Crystal & Space group & System & Theory & Formation energy E_f [eV] \\
\hline
calcium hafnium nitride CaHfN2 & R-3m, rhombohedral & neutral N-site vacancy, N-rich & ML-r2SCAN meta-GGA & 3.5 \\